Machine-learning estimates, not calculations

estimated HSE06 predicts that a nearest-neighbor pair of interstitial Fe and a Sr_Zr substitution in monoclinic ZrO2 (remark: shallow levels aren't counted) has a +3/+1 charge-state transition energy above the VBM of 0.61 eV.
ML-estimated HSE06 predicts that the nearest-neighbour pair of interstitial N and Mn at an interstitial site in α-Al2O3 (remark: shallow levels aren't counted) has a ε(-1/-2) referenced to the valence band edge of 7.64 eV.